Machine-learning estimates, not calculations

ML-predicted r²SCAN+rVV10 predicts that I213 Hg3S2Cl2(100) covered by Fd-3m Si(100) has an ideal work of separation (W_sep) of 1.52 J m-2.
ML-predicted r²SCAN+rVV10 gives Cccm SrGa2Te4(010) covered by P63/mmc Ta2AlC(0001) (remark: this method failed a lab check: work of separation) an ideal work of separation (W_sep) of 1.45 J m-2.
ML-predicted r²SCAN+rVV10 gives I4/mcm Co2B(211) on P63/mmc Ti2AlN(0001) an ideal work of separation (W_sep) of 5.63 J m-2.
ML-predicted r²SCAN+rVV10 predicts that P63/mmc SrAgP(0001) covered by Pm-3m RbCaF3(100) has an ideal work of separation (W_sep) of 0.99 J m-2.
ML-predicted r²SCAN+rVV10 gives Si3N4(0001) (β-silicon nitride type) covered by Ca(111) (remark: this method failed its lab check) a separation work of 2.42 J m-2.
ML-predicted r²SCAN+rVV10 predicts that Pnma Cr3C(001) covered by P63/mmc Nb4AlC3(0001) has an ideal work of separation (W_sep) of 5.39 J m-2.
ML-predicted r²SCAN+rVV10 predicts that P-3m1 La2O2S(0001) covered by Fm-3m Fe3Al(111) (remark: this method failed a lab check: work of separation) has an ideal work of separation (W_sep) of 2.4 J m-2.
ML-predicted r²SCAN+rVV10 predicts that I41/amd Sn(100) on Pnma YF3(010) (remark: this method failed a lab check: work of separation) has an ideal work of separation (W_sep) of 0.26 J m-2.
ML-predicted r²SCAN+rVV10 predicts that P4/nmm LaSF(001) covered by Pnma ZrPtGe(001) (remark: this method failed a lab check: work of separation) has an ideal work of separation (W_sep) of 1.31 J m-2.
ML-predicted r²SCAN+rVV10 predicts that Pm-3m Mg3NF3(100) covered by Fm-3m HfN(100) (remark: this method failed a lab check: work of separation) has an ideal work of separation (W_sep) of 0.85 J m-2.
ML-predicted r²SCAN+rVV10 gives Cmcm YGe(010) on Pm-3m NdZn(100) an ideal work of separation (W_sep) of 2.34 J m-2.
ML-predicted r²SCAN+rVV10 gives P21/m TaSe3(10-1) on R-3m RbLuO2(0001) (remark: this method failed a lab check: work of separation) an ideal work of separation (W_sep) of 0.42 J m-2.